Within ML-r²SCAN+U, MnRb2Cl4F2(107) (I4/mmm, tetragonal) (from the bulk band edges) is found to have a CBM depth below vacuum of 5.86 eV.

Within ML-hybrid DFT (HSE06), Hg2FeZnSe4(100) (P2/c, monoclinic) (from the bulk band edges) is found to have a CBM depth below vacuum of 4.51 eV.

Within ML-hybrid DFT (HSE06), AlRbI4(001) (P21/c, monoclinic) (from the bulk band edges) is found to have a CBM depth below vacuum of 2.15 eV.

La2Ba2AsPO2(112) (P4/nmm, tetragonal) (from the bulk band edges) was studied in ML-hybrid DFT (HSE06), where its CBM depth below vacuum equals 1.66 eV.

Within ML-DFT (r2SCAN), CaSrF4(001) (I4/mcm, tetragonal) (from the bulk band edges) is found to have a CBM depth below vacuum of 0.21 eV.

Within ML-hybrid DFT (HSE06), the (110) surface of Sr3Sb2O8 (C2/c) (from the bulk band edges) is found to have a CBM depth below vacuum of 1.43 eV.

Ba3FeO3As(10-13) (P63/mmc, hexagonal) (from the bulk band edges) was studied in ML-DFT (r2SCAN), where its CBM depth below vacuum equals 1.23 eV.

Within ML-hybrid DFT (HSE06), Ag2SrS2(10-12) (P-3m1, trigonal) (from the bulk band edges) is found to have a CBM depth below vacuum of 3.33 eV.

Within ML-hybrid DFT (HSE06), the (001) surface of Mn7Sb10O18Br8 (P-1) (from the bulk band edges) is found to have a CBM depth below vacuum of 3.33 eV.

Within ML-hybrid DFT (HSE06), the (10-11) surface of SrZrN2 (R-3m) (from the bulk band edges) is found to have a CBM depth below vacuum of 1.48 eV.

Within ML-hybrid DFT (HSE06), Ga4GeO8(20-1) (C2/m, monoclinic) (from the bulk band edges) is found to have a CBM depth below vacuum of 5.81 eV.

BeZn4Se5(103) (I-4, tetragonal) (from the bulk band edges) was studied in ML-hybrid DFT (HSE06), where its CBM depth below vacuum equals 3.47 eV.

Within ML-DFT (r2SCAN), the (02-21) surface of RbIrF6 (R-3) (from the bulk band edges) is found to have a CBM depth below vacuum of 6.90 eV.

Within ML-DFT (r2SCAN), Cd4SbP3(001) (P21, monoclinic) (from the bulk band edges) is found to have a CBM depth below vacuum of 3.88 eV.

Within ML-r²SCAN+rVV10, CuKS4(001) (P212121, orthorhombic) (from the bulk band edges) is found to have a CBM depth below vacuum of 2.48 eV.

Within ML-hybrid DFT (HSE06), the (011) surface of C12H12O3S (P-1) (from the bulk band edges) is found to have a CBM depth below vacuum of 2.29 eV.